1. Na2GdYO4 (I-4m2, tetragonal): ML-DFT (r2SCAN) m_e* in the ab plane 0.5 m0
2. Sr2Y4P3O2 (I4/mmm): ML-DFT (r2SCAN) ε″ (interband, 1.5 eV) 6.1
3. Y11CrF36 (P1, triclinic): ML-DFT (r2SCAN) elastic constant C12 71 GPa
4. Ag8AuZn2 (C2/m, monoclinic): ML-DFT (r2SCAN) ratio of bulk to shear moduli (K/G) 4.1
5. NaLi2Ti2NF9 (P2/m, monoclinic), (111)-oriented surface, from the bulk band edges: ML-hybrid DFT (HSE06) conduction band minimum below the vacuum level 4.6 eV
6. C10H5Ag2N3S4 (Cc, monoclinic): ML-r²SCAN+rVV10 valence band DOS mass 6 m0
7. Pna21 MgSiN2(010) grown on Pm-3m BaSnO3(100), lattice match 3: ML-r²SCAN+rVV10 with HSE06 band edges electron barrier from BaSnO3 into MgSiN2 4.2 eV
8. MnMo2O8 (Fdd2, orthorhombic): ML-r²SCAN+U+rVV10 shifted to the HSE06 gap Abbe coefficient 14
9. P4/nmm PbClF(001) on top of Fm-3m LaN(100): ML-r²SCAN+rVV10 shortest film–substrate distance 3.2 angstrom
10. Ga3AlO3 (P-1, triclinic): ML-DFT (r2SCAN) hyperbolic spectral bandwidth Δ(ħω) 0.66 eV
11. Cu3Ru4 (I4/m, tetragonal): ML-DFT (r2SCAN) Q_LSP (−ε′/ε″) at 633 nm 0.4
12. K2Y2ZrTe6 (P4/mcc): ML-r²SCAN+SOC valence-band linear Rashba/Dresselhaus spin-splitting coefficient 0.000 eV Å